* zinc-nitrogen glass (68 at.% Zn and 32 at.% N): ML-r²SCAN (remark: a learned potential made the glass) mass per unit volume 5.5 g/cm3
* CuTe<sub>2</sub>Br in bilayer form: ML-r2SCAN+rVV10 (remark: this method failed a lab check) work of separation W<sub>sep</sub> 0.31 J/m2
* Al<sub>2</sub>O<sub>3</sub> with a largely disordered SrTa metal gate: ML-r²SCAN (remark: a learned potential made the glass; this method failed a lab check) metal gate effective work function 3.1 eV
* Ga<sub>28.9</sub>Ta<sub>7.3</sub>Sc<sub>4.5</sub>O<sub>41.6</sub>N<sub>17.8</sub> glass: ML-HSE06 (remark: a learned potential made the glass) predicted electronic gap counting tail states 3.6 eV
* interface of β-Al<sub>0.25</sub>In<sub>0.25</sub>Ga<sub>1.5</sub>O<sub>3</sub> with β-AlGaO<sub>3</sub>, (010) orientation, at the in-plane lattice constant of β-In<sub>2</sub>S<sub>3</sub>: an ML model of a dielectric-dependent hybrid+SOC (remark: this method failed a lab check) valence band offset ΔE<sub>v</sub> (positive if lower in β-AlGaO<sub>3</sub>) 0.0 eV
* Hf3Si3N8 [Fd-3m], at 300 K: ML-r²SCAN isotopically pure κ<sub>ph</sub> 10 W/m-K
* amorphous Al72Si28 oxynitride with 30% N: ML-HSE06 (remark: a learned potential made the glass) predicted electronic gap counting tail states 4.2 eV
* tetragonal Zr<sub>2</sub>Si(101)/rhombohedral ZrCl<sub>2</sub>(0001) interface: ML-r2SCAN+rVV10 with HSE06 band edges (remark: this method failed a lab check) barrier height Φ<sub>Bn</sub> 0.4 eV
* tetragonal SnO<sub>2</sub>(110) on a trigonal Ag<sub>2</sub>BaS<sub>2</sub>(0001) substrate: ML-r2SCAN+rVV10 with HSE06 band edges valence band offset ΔE<sub>v</sub> (positive if lower in Ag<sub>2</sub>BaS<sub>2</sub>) -2.6 eV
* Y<sub>30.7</sub>Si<sub>12.5</sub>O<sub>28.4</sub>N<sub>28.4</sub> glass: ML-r2SCAN with HSE06's shift (remark: a learned potential made the glass; this method failed a lab check) predicted optical band gap E<sub>g</sub> from the Tauc plot 3.6 eV
* interface of BaTiO<sub>3</sub> with NaSbO<sub>3</sub>, (001) orientation, at the in-plane lattice constant of NaTa<sub>0.5</sub>Sb<sub>0.5</sub>O<sub>3</sub>: an ML model of a dielectric-dependent hybrid+SOC (remark: this method failed a lab check) conduction band offset ΔE<sub>c</sub> (positive if lower in BaTiO<sub>3</sub>) -0.8 eV
* MgCo<sub>2</sub>Pd<sub>4</sub>O<sub>12</sub> [P1]: ML-r2SCAN+U+rVV10 formation energy -0.9 eV per atom
* K<sub>9</sub>Fe<sub>2</sub>Tc<sub>2</sub>Mo<sub>3</sub>F<sub>33</sub> [P-1]: ML-r2SCAN+U valence-band hole effective mass 43 m_0
* Bi<sub>2</sub>MgO<sub>5</sub> [Pbca], neutral oxygen vacancy defect, under oxygen-rich conditions: ML-r²SCAN defect formation energy 0.9 eV
* cubic SrTiO<sub>3</sub>(110)/tetragonal BaZrN<sub>2</sub>(001) interface: ML-r2SCAN+rVV10 (remark: this method failed a lab check) W<sub>sep</sub> 0.6 J/m2
* HCaAsO<sub>4</sub> [P31c]: ML-r²SCAN ε(0) 7
* YAsSe<sub>4</sub> [P2<sub>1</sub>/c]: ML-r2SCAN+rVV10 valence-band hole effective mass 1.2 m_0
* NdRuSi<sub>2</sub> [P2<sub>1</sub>/m]: ML-r²SCAN ρ(300 K) 34 uOhm cm
* Mg<sub>2</sub>AgZn<sub>3</sub> [R-3m]: ML-r²SCAN shear modulus G 48 GPa
* crystalline Cd on amorphous HfO2 with 4.5 O/nm² between them: ML-r²SCAN (remark: a learned potential made the glass; this method failed a lab check) metal gate effective work function 5.0 eV
* (110) NaCa<sub>7</sub> surface [Fm-3m]: ML-r²SCAN E<sub>surf</sub> 0.5 J/m2
* cubic Ir(100)/rhombohedral B<sub>13</sub>C<sub>2</sub>(0001) interface: ML-r2SCAN+rVV10 (remark: this method failed a lab check) W<sub>sep</sub> 5.7 J/m2
* Sr<sub>3</sub>Pt<sub>2</sub>Ge<sub>2</sub> [Immm]: ML-r²SCAN shear modulus G 24 GPa
* PtRe<sub>2</sub>O<sub>8</sub> [P-3]: ML-r2SCAN+rVV10 valence-band hole effective mass 2.7 m_0